Properties predicted by machine learning (not calculations)

ML-r2SCAN meta-GGA run on Sc₄ZrO₂N₄ in C2/m finished: incompressibility = 192 GPa
ML-r2SCAN meta-GGA run on Sc₃B₄O in R3̄m finished: incompressibility = 194 GPa
ML-r2SCAN meta-GGA run on Al₃BN in R3m finished: incompressibility = 141 GPa
ML-r2SCAN meta-GGA run on Nb₅B₆ in Cmmm finished: incompressibility = 282 GPa